formula  symmetry  method  Δn
rhombohedral MoZnO<sub>3</sub>  R3  ML-r²SCAN  0.212
ErBi2O4Cl  P4/mmm  ML-r²SCAN  0.146